# Approximate values from a learned model for possibly hypothetical materials (not first-principles results)

Q: What does ML-DD-RSH-CAM give for a lithium substitutional on calcium (Li_Ca) in dicalcium silicate (Ca2SiO4) (space group No. 14) (remark: further charges may be stable)?
A: The donor level (+1/0) above E_v is 1.48 eV.